A fitted model's guesses for possibly hypothetical materials (not first-principles results).

Formula & Symmetry & Functional & Δn at 589 nm \\
\hline
C$_{10}$H$_{16}$N$_{2}$O$_{4}$ & #14 & ML-r²SCAN+rVV10 shifted to the HSE06 gap & 0.23 \\
C$_{10}$H$_{12}$O$_{4}$S & #4 & ML-r²SCAN+rVV10 shifted to the HSE06 gap & 0.13 \\